# Values estimated by a neural network for possibly hypothetical materials (not simulated directly)

[ML-r²SCAN+rVV10 with HSE06 band edges] ThN(111)/GaF₃(011̄2) interface (remark: this method failed a lab check): hole barrier = 6.84 eV
[ML-r2SCAN] Mg2 N8 Sn5 [Cc]: electron Frohlich coupling = 0.40
[ML-r2SCAN] V4GaSiB2 [P3m1]: elastic constant (C12) = 103 GPa
[ML-r2SCAN] La2Mg3Ti6ZnPt12 [P-43m]: states at Fermi level = 0.66 per eV per atom
[ML-r2SCAN] Sr3AgGe3 [Imm2]: states at Fermi level = 0.348 per eV per atom
[ML-r²SCAN+U] Ca2 Cr3 O8 [P1̄], 300 K: lattice thermal conductivity (c) = 9.1 W/(m K)
[ML-r²SCAN+U] MnHAsO₄·H₂O [P2₁]: vibrational free energy (50 K) = 141.4 meV/atom
[ML-r2SCAN] MnMg2Zn [I4/mmm]: absorption of a small sphere in water (700 to 1350 nm) = 3.99 μm²/μm³
[ML-r²SCAN + SOC] Ge2 Li2 S5 [C2/c]: r2SCAN gap with the coupling = 2.71 eV
[ML-r2SCAN] Ge1 Mo3 [P4₂/n]: size of the spin polarisation at Fermi level = 1.7 %
[ML-r2SCAN] Al3 Zn2 Zr3 [Cmcm]: interband ε2 (2 eV) = 16.7
[ML-r²SCAN+rVV10 shifted to the HSE06 gap] C16H18F2O2Sn [P-1]: onset of direct absorption at 10 per μm = 4.40 eV